Properties predicted by machine learning for materials that may not exist (not calculations):

Crystal, System, Theory, Remark, Transition level above valence band (+1/0) [eV]
zircon-type VYO₄, Hᵢ, ML-HSE06, further charges may be stable, 3.24